Estimated by a model fitted to DFT

## cubic BeS(110)/orthorhombic SrHfO₃(001)
estimated r2SCAN+rVV10 results
interfacial work of separation: 1.95 J/m^2

## cubic Na₂O(111)/tetragonal Ga₂Te₅(100)
estimated r2SCAN+rVV10 results
interfacial work of separation: 0.29 J/m^2

## orthorhombic HfSi(210)/rhombohedral GeTe(112̄0)
estimated r2SCAN+rVV10 results
remark: this method failed a lab check: work of separation
interfacial work of separation: 1.26 J/m^2

## cubic Na(100)/cubic Cr(110)
estimated r2SCAN+rVV10 results
interfacial work of separation: 1.3 J/m^2

## Ga(010) on AlPO4(10−12) (berlinite structure)
estimated r2SCAN+rVV10 results
remark: this method failed a lab check: a work of adhesion's change between two substrates
interfacial work of separation: 0.45 J/m^2

## cubic NaI(100)/tetragonal BaTiO₃(100)
estimated r2SCAN+rVV10 results
interfacial work of separation: 0.35 J/m^2

## cubic ScPt₃(111)/rhombohedral Ba₃P₂O₈(0001)
estimated r2SCAN+rVV10 results
remark: this method failed a lab check: work of separation
interfacial work of separation: 0.92 J/m^2

## tetragonal Sn(100)/tetragonal WSi₂(101)
estimated r2SCAN+rVV10 results
interfacial work of separation: 1.55 J/m^2

## tetragonal RuO₂(100)/orthorhombic Cr₃C(011)
estimated r2SCAN+rVV10 results
interfacial work of separation: 4.93 J/m^2

## cubic HoRh(100)/hexagonal Nb₂AlC(0001)
estimated r2SCAN+rVV10 results
interfacial work of separation: 4.59 J/m^2

## hexagonal TiSe(101̄0)/hexagonal ThNi₂(0001)
estimated r2SCAN+rVV10 results
interfacial work of separation: 2.57 J/m^2

## cubic ScS(100)/cubic MgAg(100)
estimated r2SCAN+rVV10 results
interfacial work of separation: 0.98 J/m^2